ML estimates for materials that may not exist (not simulated directly)

ML-r2SCAN+rVV10 and r2SCAN predicts that orthorhombic Ba3P4Sn (Pnma, orthorhombic) has an electron polaron mass of 1.04 m_e. ML-r²SCAN gives MgZnSe2 (Pna21) an electron polaron mass of 0.197 m_e. ML-r2SCAN+rVV10 and r2SCAN predicts that BaNaTeF (P4/nmm) has an electron polaron mass of 0.79 m_e. ML-r²SCAN predicts that rhombohedral Co15CuS32ThZn7 (R3m, rhombohedral) has an electron polaron mass of 1.02 m_e. ML-r²SCAN predicts that orthorhombic Cd2SSe2Zn (Aea2, orthorhombic) has an electron polaron mass of 0.140 m_e. ML-r2SCAN+rVV10 and r2SCAN gives monoclinic O3Tl4 (P21/m, monoclinic) an electron polaron mass of 0.358 m_e. ML-r²SCAN predicts that hexagonal Ga6Sb3Se6Y (P63mc, hexagonal) has an electron polaron mass of 0.171 m_e. ML-r²SCAN gives triclinic F3Ga (P1, triclinic) an electron polaron mass of 1.14 m_e. ML-r²SCAN predicts that Ba3(BO3)2 (R-3c) has an electron polaron mass of 1.07 m_e. ML-r²SCAN predicts that Cu2CdGeTe2Se2 (C2) has an electron polaron mass of 0.064 m_e. ML-r²SCAN gives monoclinic Br3NNd2 (C2/m, monoclinic) an electron polaron mass of 2.64 m_e. ML-r²SCAN gives rhombohedral CdHgS2 (R3m, rhombohedral) an electron polaron mass of 0.074 m_e. ML-r2SCAN+rVV10 and r2SCAN predicts that MnInAlSe4 (Aea2) has an electron polaron mass of 0.342 m_e. ML-r²SCAN predicts that monoclinic As2Ba3HfNiO21Sn6 (Cm, monoclinic) has an electron polaron mass of 0.72 m_e. ML-r2SCAN+rVV10 and r2SCAN gives Zn5In2O8 (I-4m2) an electron polaron mass of 0.217 m_e. ML-r²SCAN gives Mn2ZnSiSSe3 (Cm) an electron polaron mass of 0.95 m_e.